Output of a DFT surrogate for known or invented materials:

monoclinic BiGaRh$_2$S$_6$ [P2$_1$/m, #11], sulfur-site vacancy by ML-HSE06 (remark: further charges may be stable) -> (+1/0) CTL above the VBM 0.51 eV
monoclinic RaFe$_6$Mo$_5$S$_{18}$O$_4$ [P2$_1$, #4] by ML-r2SCAN+U -> formation energy from the elements -0.93 eV per atom